Crystal	Theory	Remark	Effective work function [eV]
La3Zr on top of Al2O3	ML-r2SCAN meta-GGA	a learned potential made the glass; this method failed a lab check	3.42
Zr3Os on top of HfO2	ML-r2SCAN meta-GGA	a learned potential made the glass; this method failed a lab check	3.48
PtCr on amorphous SiO2	ML-r2SCAN meta-GGA	a learned potential made the glass; this method failed a lab check	4.50
AuTi on amorphous Al2O3 with 2 O/nm² between them	ML-r2SCAN meta-GGA	a learned potential made the glass; this method failed a lab check	4.12
GaAg on top of SiO2	ML-r2SCAN meta-GGA	a learned potential made the glass; this method failed a lab check	4.08
Bi3Ni on top of HfO2, with 7 O/nm² at the interface	ML-r2SCAN meta-GGA	a learned potential made the glass; this method failed a lab check	5.09
LuSn on top of ZrO2, with 2 O/nm² at the interface	ML-r2SCAN meta-GGA	a learned potential made the glass; this method failed a lab check	3.50
Re3Zr on top of ZrO2	ML-r2SCAN meta-GGA	a learned potential made the glass; this method failed a lab check	3.88
Ag3W on top of Al2O3	ML-r2SCAN meta-GGA	a learned potential made the glass; this method failed a lab check	4.08
Fe3Al on top of SiO2	ML-r2SCAN meta-GGA	a learned potential made the glass; this method failed a lab check	4.10
Re3Sn on top of ZrO2	ML-r2SCAN meta-GGA	a learned potential made the glass; this method failed a lab check	4.42
LaMg on top of Al2O3	ML-r2SCAN meta-GGA	a learned potential made the glass; this method failed a lab check	3.38
CrFe on top of SiO2	ML-r2SCAN meta-GGA	a learned potential made the glass; this method failed a lab check	4.13
Au3Pt on top of ZrO2, with 7 O/nm² at the interface	ML-r2SCAN meta-GGA	a learned potential made the glass; this method failed a lab check	6.26
MgAl on top of SiO2	ML-r2SCAN meta-GGA	a learned potential made the glass; this method failed a lab check	3.47
crystalline PtTa on top of Al2O3	ML-r2SCAN meta-GGA	a learned potential made the glass; this method failed a lab check	4.49
IrMo on top of HfO2, with 7 O/nm² at the interface	ML-r2SCAN meta-GGA	a learned potential made the glass; this method failed a lab check	5.15
crystalline OsTaN2 on amorphous Al2O3	ML-r2SCAN meta-GGA	a learned potential made the glass; this method failed a lab check	4.91
crystalline TaRuC2 on top of Al2O3	ML-r2SCAN meta-GGA	a learned potential made the glass; this method failed a lab check	4.17
Au3Zr on top of SiO2	ML-r2SCAN meta-GGA	a learned potential made the glass; this method failed a lab check	4.29
crystalline HfAlN2 on top of ZrO2, with 7 O/nm² at the interface	ML-r2SCAN meta-GGA	a learned potential made the glass; this method failed a lab check	4.20
crystalline AlMo on top of ZrO2, with 4.5 O/nm² at the interface	ML-r2SCAN meta-GGA	a learned potential made the glass; this method failed a lab check	3.90
largely disordered PbNi on top of ZrO2, with 2 O/nm² at the interface	ML-r2SCAN meta-GGA	a learned potential made the glass; this method failed a lab check	4.40
MgRu on top of Al2O3, with 7 O/nm² at the interface	ML-r2SCAN meta-GGA	a learned potential made the glass; this method failed a lab check	3.74
crystalline MoCuC2 on top of ZrO2	ML-r2SCAN meta-GGA	a learned potential made the glass; this method failed a lab check	4.07
crystalline Re3W on amorphous HfO2 with 2 O/nm² between them	ML-r2SCAN meta-GGA	a learned potential made the glass; this method failed a lab check	4.35
Pt3Cu on top of HfO2	ML-r2SCAN meta-GGA	a learned potential made the glass; this method failed a lab check	4.93
Ca3Pt on amorphous HfSiO4 with 7 O/nm² between them	ML-r2SCAN meta-GGA	a learned potential made the glass; this method failed a lab check	3.75
Mo3Ru on amorphous HfSiO4	ML-r2SCAN meta-GGA	a learned potential made the glass; this method failed a lab check	4.21
Cu3Mo on top of HfO2	ML-r2SCAN meta-GGA	a learned potential made the glass; this method failed a lab check	3.97
crystalline Cr3Hf on amorphous ZrO2	ML-r2SCAN meta-GGA	a learned potential made the glass; this method failed a lab check	3.66
largely disordered LuZr on top of HfSiO4	ML-r2SCAN meta-GGA	a learned potential made the glass; this method failed a lab check	3.68